Formula	Symmetry	Method	Effective mass of electrons [m_0]
BeMo2O4	Pnma	ML-r2SCAN+U	2.9
Rb5Hf2F13	C2/m	ML-DFT (r2SCAN)	0.58
KBSe2O8	P4/ncc	ML-DFT (r2SCAN)	0.76
NaZnTlF6	P-31c	ML-DFT (r2SCAN)	0.71
ordered K0.75Rb0.25Sr0.75Ca0.25F3	Pba2	ML-DFT (r2SCAN)	0.58
RbAg2AsSe4	I222	ML-r2SCAN+rVV10	0.52
C14H14ClN3O2	P2_1	ML-r2SCAN+rVV10	7.5
Cs3Pa2PuO9	P-3m1	ML-DFT (r2SCAN)	24.3
ordered Na0.5Rb0.5AlCl4	P2_12_12_1	ML-r2SCAN+rVV10	0.45
KNdS2	R-3m	ML-DFT (r2SCAN)	0.57
RbNa2CrO4	P2_1/m	ML-r2SCAN+U	10.7
BaMoF7	P21/c	ML-r2SCAN+U	22.9
C6H2Br2ClF	P2_1/c	ML-r2SCAN+rVV10	3.9
W2FeO6	P4_2/mnm	ML-r2SCAN+U	2.16
AmTe2O5Br	I4/mmm	ML-DFT (r2SCAN)	5.0
Rb2USCl5	I4mm	ML-r2SCAN+U+rVV10	10.2
NaCuMnTe2	P3m1	ML-r2SCAN+rVV10	1.91
NaCaAlF6	P-31c	ML-DFT (r2SCAN)	0.58
Cs2KMo3F12	R-3m	ML-r2SCAN+U	1.28
Be4AlHC2O	Pmma	ML-DFT (r2SCAN)	0.44
Li2TaO2N	C2/c	ML-DFT (r2SCAN)	0.75
C15H9IF2O	P-1	ML-r2SCAN+rVV10	5.9
TiAg2SnSe4	I222	ML-r2SCAN+rVV10	1.33
Cu2FeAlO2(AsO4)2	P2_1	ML-DFT (r2SCAN)	19.6
PtZrO4	Cmmm	ML-DFT (r2SCAN)	0.55
NaLiYCl5	C2/c	ML-r2SCAN+rVV10	1.92
C14H16BrAsO4	P2_1	ML-r2SCAN+rVV10	6.7
Mn2CoTe2WO9	C2	ML-r2SCAN+U	2.33
Ca3Ga2Si2Ge2O14	P-1	ML-DFT (r2SCAN)	0.44
Gd6SiSe4N2O4	C2/m	ML-HSE06 with spin-orbit coupling where it matters, over all directions	1.54
LaAlInCuTe5	Cmc2_1	ML-r2SCAN+rVV10	0.41
Bi6MoO8(SO4)2	C2	ML-r2SCAN+U	1.92